Machine-learning estimates, not calculations

* monoclinic HfO2 (P21/c), Hf-site Cd complexed with N in an interstitial position: ML-predicted HSE06 (remark: shallow levels aren't counted) E(−/3−) - E_VBM 3.25 eV